# Approximate values from a learned model

1. CaSc2O4 (Pnma), Ca migration by the vacancy mechanism, charge: 2, path: the easiest: ML-HSE06 on a learned potential's paths migration barrier 0.8 eV
2. ZrAl (P4/mmm), neutral Zr vacancy, Zr-rich: ML-r2SCAN formation energy 2.4 eV
3. Ba1 Nb3 O9 Rb1 Ta2 (#2): ML-r2SCAN modulus of rigidity 88 GPa
4. amorphous silicon zirconium yttrium oxynitride (Si$_{0.73}$Zr$_{0.22}$Y$_{0.05}$O$_{0.328}$N$_{1.098}$): ML-r²SCAN with HSE06's shift (remark: a learned potential made the glass; this method failed a lab check) estimated Tauc gap 3.5 eV